Approximate values from a learned model for real and hypothetical materials.

Zn2MnTeO6 (R3), at 300 K by ML-r2SCAN+U → lattice thermal conductivity κ<sub>pure</sub> of isotopically pure material 3.9 W/mK
Mg2ZrSnO6 (R3), temperature: 300 by ML-DFT (r2SCAN) → isotope-pure κ<sub>ph</sub> at T = 300 K, averaged over directions (BTE, r2SCAN) 10.1 W/mK
NaGaGeAs<sub>2</sub> (R3m), temperature: 300 by ML-r2SCAN+rVV10 → isotope-pure κ<sub>ph</sub> at T = 300 K, averaged over directions (BTE, r2SCAN) 5.3 W/mK
magnesium tantalum oxide Mg<sub>4</sub>Ta<sub>2</sub>O<sub>9</sub> (P-3c1), for T = 300 K by ML-r2SCAN+U → lattice thermal conductivity κ<sub>pure</sub> of isotopically pure material 8.1 W/mK
Na<sub>2</sub>Sr<sub>2</sub>LaBi<sub>5</sub>Se<sub>12</sub> (P4<sub>2</sub>/mmc), temperature: 300 by ML-DFT (r2SCAN) → isotope-pure κ<sub>ph</sub> at T = 300 K, averaged over directions (BTE, r2SCAN) 1.11 W/mK
ordered Mg<sub>0.8</sub>Zn<sub>0.2</sub>Te (R3m) by ML-r2SCAN+rVV10 → isotope-pure κ<sub>ph</sub> at T = 300 K, averaged over directions (BTE, r2SCAN) 9.9 W/mK
BaScBe3Cu5O8 (P-3), temperature: 300 by ML-DFT (r2SCAN) → isotope-pure κ<sub>ph</sub> at T = 300 K, averaged over directions (BTE, r2SCAN) 3.3 W/mK
SrSiSnB<sub>2</sub>Au<sub>2</sub>Se<sub>9</sub> (Iba2), for T = 300 K by ML-DFT (r2SCAN) → lattice thermal conductivity κ<sub>pure</sub> of isotopically pure material 0.40 W/mK
actinium indium sulfide Ac<sub>3</sub>InS<sub>6</sub> (Cmc2<sub>1</sub>), for T = 300 K by ML-r2SCAN+rVV10 → lattice thermal conductivity κ<sub>pure</sub> of isotopically pure material 2.81 W/mK
B<sub>6</sub>Hg (R-3m), for T = 300 K by ML-DFT (r2SCAN) → lattice thermal conductivity κ<sub>pure</sub> of isotopically pure material 47 W/mK
CsRbMoSeS<sub>2</sub> (P2<sub>1</sub>/c) by ML-r2SCAN+rVV10 → isotope-pure κ<sub>ph</sub> at T = 300 K, averaged over directions (BTE, r2SCAN) 0.41 W/mK
Zn<sub>4</sub>P<sub>2</sub>BrCl (P1) by ML-r2SCAN+rVV10 → isotope-pure κ<sub>ph</sub> at T = 300 K, averaged over directions (BTE, r2SCAN) 1.11 W/mK